Estimates for ideal, clean interfaces

Compound, Functional, Remark, W_sep [J/m2]
Ca (111)/VB (101) (CrB structure) interface, ML-estimated r²SCAN+rVV10, "this method has passed no lab check, and failed one on pairs that react", 2.39
NbIr (101) on top of YCo5 (11-21), ML-estimated r²SCAN+rVV10, -, 4.17